Approximate values from a learned model for real and hypothetical materials (not first-principles results).

Crystal	Symmetry	Case	Theory	Remark	Result
C34H22N6O14Sb4	Imm2	-	ML-r²SCAN+rVV10 shifted to the HSE06 gap	-	direct optical absorption onset E_onset at 1 μm⁻¹ 3.4 eV
orthorhombic Au₂AgGa	No. 26	-	ML-DFT (r2SCAN)	-	visible light transmission (VLT) through a 10 nm film 24 %
rhombohedral Tl₂CaSe₂	No. 166	antisite Se on the Ca sublattice, growth conditions most conducive to defect formation	ML-r²SCAN+rVV10 with HSE06 band edges	further charges may be stable	energy of formation for net charge 0 with the electron chemical potential at the VBM 1.3 eV
CaIn6Ag2Sn	Pmmm	-	ML-DFT (r2SCAN)	-	plasmonic figure of merit −ε′/ε″ at 633 nm 1.1
Ca4Mg2Ti6Al6O27	Pbcn	-	ML-DFT (r2SCAN)	-	infrared intensity I_IR of the strongest IR-active phonon 3827 km/mol
monoclinic La₈RuPd₂C	No. 10	-	ML-DFT (r2SCAN)	-	imaginary part of the dielectric constant due to interband transitions at 0.75 eV 39
hexagonal MgIn₆Ga₂	No. 187	-	ML-DFT (r2SCAN)	-	imaginary part of the dielectric constant due to interband transitions at 1.25 eV 55
tetragonal LaCd₂PN₄	No. 121	-	ML-DFT (r2SCAN)	-	largest phonon frequency in the Brillouin zone 966 cm-1
orthorhombic Ba₆Y₅Cu₉Ag₄Sn₄	No. 44	-	ML-DFT (r2SCAN)	-	reflectivity (650 nm) 52 %
melt-quenched amorphous 56.2P₂O₅-43.8ZrO₂ (mol%)	-	-	ML-r²SCAN+rVV10	a learned potential made the glass	average cation coordination number 4.6
rhombohedral SrSc₃Zn₁₁Au₄	No. 166	-	ML-DFT (r2SCAN)	-	lowest principal unscreened plasma frequency 3.5 eV
cubic La₃InAsS₉	No. 198	-	ML-r²SCAN and r²SCAN+rVV10	-	normal-incidence reflectivity from ε_∞ 0.21